Surrogate-model predictions

Fm-3m Rh (111)/I4/mcm Cr5B3 (001) interface by estimated r2SCAN+rVV10 => work of separation W_sep 6.2 J/m^2